Surrogate-model predictions

1. Fm-3m Pt(110) on Fm-3m NbN(100): ML-r²SCAN+rVV10 work of separation 3.34 J/m²
2. bcc Li(111)/hexagonal BaNiO₃(101̄0): ML-r²SCAN+rVV10 (remark: this method failed a lab check: work of separation) work of separation 2.12 J/m²